Surrogate-model predictions

With ML-estimated HSE06, we obtain for Sn on Si's site next to interstitial Mn in β-Si3N4 (P63/m) a binding energy (positive if they attract) (Sn_Si(-2) + Mn_i(0) → Sn_Si–Mn_i(-2)) of 0.67 eV.
Calculations on the Cr_i-Cu_i complex in silicon with estimated HSE06 (remark: shallow levels aren't counted) yield a +1/0 ionization level above the VBM of 1.07 eV.
With ML-estimated HSE06, we obtain for a nearest-neighbor pair of a Co_i interstitial and substitutional N on the O sublattice in monoclinic HfO2 an energy released by the reaction N_O(+2) + Co_i(+2) → N_O–Co_i(+4) of -0.21 eV.
With ML-estimated HSE06, we obtain for a complex of a Mn atom occupying a C site and N in place of one C atom in 4H-SiC (P63mc) (remark: shallow levels aren't counted) a +2/+1 ionization level above the VBM of 1.11 eV.
With ML-HSE06, we obtain for Sn at a site normally held by Mo directly beside W occupying one Mo site in bulk 2H-MoS2 a binding energy of the complex formed via Sn_Mo(0) + W_Mo(0) → Sn_Mo–W_Mo(0) of -0.16 eV.
Calculations on a single Zr atom replacing Si and the C interstitial side by side in α-quartz SiO2 with ML-predicted HSE06 yield a binding energy (positive if they attract) (Zr_Si(0) + C_i(+2) → Zr_Si–C_i(+2)) of 0.71 eV.
Calculations on interstitial Ta atoms carrying total charge +3 in YOF (R-3m) (rhombohedral) with surrogate HSE06 yield a long-range migration barrier of 1.77 eV.
Calculations on the Mg_In-Te_O complex in bixbyite In2O3 (Ia-3) with estimated HSE06 (remark: shallow levels aren't counted) yield a transition level above valence band (+5/+3) of 0.98 eV.
With ML-estimated HSE06, we obtain for the nearest-neighbour pair of an extra Li atom between lattice sites and a single Cu atom replacing Si in zircon-type ZrSiO4 (remark: shallow levels aren't counted) a E(0/-1) − E_VBM of 1.81 eV.
Calculations on the Au_Ge-Sn_Ge complex in diamond-cubic Ge (Fd-3m) with ML-estimated HSE06 (remark: shallow levels aren't counted) yield a E(0/-1) − E_VBM of 0.21 eV.
With ML-estimated HSE06, we obtain for interstitial N beside Ca in place of one Ge atom in quartz-type GeO2 a Fermi-level-dependent binding energy at the conduction band's bottom of -1.36 eV.
Calculations on P on N's site next to interstitial K in wurtzite AlN with ML-estimated HSE06 yield an energy gain upon P_N(+2) + K_i(+1) → P_N–K_i(+3) of -0.65 eV.
Calculations on a complex of Ca on the Ce site and a Fe_Ce substitution in fluorite CeO2 with ML-estimated HSE06 yield an energy lowering upon pairing, Ca_Ce(-2) + Fe_Ce(0) → Ca_Ce–Fe_Ce(-2) of 0.37 eV.
With surrogate HSE06, we obtain for Be on C's site next to interstitial Li in C (Fd-3m) a binding energy associated with Be_C(-2) + Li_i(+1) → Be_C–Li_i(-1) of 3.87 eV.
Calculations on substitutional Ta on the Zn site as a nearest neighbour of the F-on-O substitution in wurtzite ZnO (P63mc) with surrogate HSE06 (remark: shallow levels aren't counted) yield a ε(+4/+3) above the valence band maximum of 1.4 eV.
Calculations on tin migration by the vacancy mechanism in CdTe (F-43m) (zinc-blende, on Cd's site, paired with a vacancy of Cd, charge 0) with ML-r2SCAN yield an energy barrier for diffusion (excluding formation) of 1.48 eV.
With ML-estimated r2SCAN, we obtain for the +1 state of P on the O site paired with a O vacancy in θ-Al2O3 an activation energy for migration of 3.25 eV.
With estimated HSE06, we obtain for a nearest-neighbor pair of a copper interstitial and substitutional iron on the gallium sublattice in β-Ga2O3 a binding energy (positive if they attract) (Fe_Ga(0) + Cu_i(+2) → Fe_Ga–Cu_i(+2)) of 0.2 eV.
With estimated HSE06, we obtain for an extra, interstitial sodium atom beside fluorine on the sulfur site in zinc-blende ZnS a binding energy for F_S(+1) + Na_i(+1) → F_S–Na_i(+2) of -0.26 eV.
With surrogate HSE06, we obtain for Fe on La's site next to Sn on La's site in A-type La2O3 (remark: shallow levels aren't counted) a transition level above valence band (+1/0) of 2.64 eV.
Calculations on Zr_Ca–V_Ca pair, q = 0 in CaF2 (fluorite-type) with ML-estimated r2SCAN yield an energy barrier for diffusion (excluding formation) of 2.86 eV.
Calculations on an empty Y lattice site and substitutional La on the Y site side by side in cubic Y2O3 with estimated HSE06 yield a binding energy (positive if they attract) (Fermi level at the conduction band's bottom) of 0.08 eV.
Calculations on the Ga_Zr-V_Zr pair [-5] in ZrO2 (tetragonal) with surrogate HSE06 yield a long-range migration barrier of 2.63 eV.
With surrogate HSE06, we obtain for the Cu_i defect immediately neighbouring one C atom in place of a host Si atom in SiGe, ordered as zinc blende (the real alloy is random) (remark: shallow levels aren't counted) a E_C − ε(0/-1) of 0.22 eV.
With ML-predicted HSE06, we obtain for a complex of Cl on the O sublattice and Li occupying one Ti site at nearest-neighbour separation in anatase TiO2 a stabilization energy of the pair in Cl_O(+1) + Li_Ti(-1) → Cl_O–Li_Ti(0) of 1.43 eV.
Calculations on P on Zr's site next to interstitial O in HfZrO4 (Pc) (an ordered alloy) with ML-predicted HSE06 yield a neutral binding energy of 2.67 eV.
With ML-predicted HSE06, we obtain for a complex of Si occupying one Zn site and a single Sr atom replacing Zn at nearest-neighbour separation in InGaZnO4 (P2/m) (an ordered alloy) a complex binding energy for total charge +2 of 0.2 eV.
Calculations on the 1NN complex of interstitial Li with the B_Zn substitutional defect in zinc-blende ZnTe with surrogate HSE06 yield a binding energy (positive if they attract) (between neutral defects) of 1.04 eV.
With surrogate HSE06, we obtain for the H_i defect in the first coordination shell of one Cl atom in place of a host O atom in MgO (Fm-3m) a binding energy in the neutral charge state of 3.16 eV.
Calculations on Ca_Ir with a neighbouring V_Ir in Ir (fcc) with surrogate r2SCAN yield a hopping barrier for long-range diffusion of 2.63 eV.
Calculations on Ga at an interstitial site immediately neighbouring substitutional Lu on the Ga site in wurtzite GaN (P63mc) with surrogate HSE06 (remark: shallow levels aren't counted) yield a transition level for +3/+1 relative to the VBM of 2.31 eV.
Calculations on a nearest-neighbor pair of a N_i interstitial and a Si atom occupying an O site in wurtzite BeO with ML-predicted HSE06 yield an association energy for Si_O(+4) + N_i(+1) → Si_O–N_i(+5) of 2.15 eV.